Estimates for ideal, clean interfaces

formula, theory, work of separation [J/m²]
Fm-3m ThN(100) on Pmmn Cu3Sn(100), ML-predicted r²SCAN+rVV10, 2.13